Approximate values from a learned model for known or invented materials

Formula  Space group  Theory  Remark  Highest zone-center phonon [cm⁻¹]
Be2GeO4  Pnma  ML-DFT (r2SCAN)  without LO-TO splitting  989
Nb2MnB2  P4/mbm  ML-DFT (r2SCAN)  without LO-TO splitting  672
Mg2SnSeI4  Cmcm  ML-DFT (r2SCAN)  without LO-TO splitting  265
eta-Zr4Pd2O  -  ML-DFT (r2SCAN)  without LO-TO splitting  390
ScZn2Ge  P4/mmm  ML-DFT (r2SCAN)  without LO-TO splitting  251
La2BeO4  Fddd  ML-B3LYP  without LO-TO splitting  816
HgCd2ZnTe4  I-4  ML-r²SCAN+rVV10  without LO-TO splitting  174
TeS  C2  ML-r²SCAN+rVV10  without LO-TO splitting  340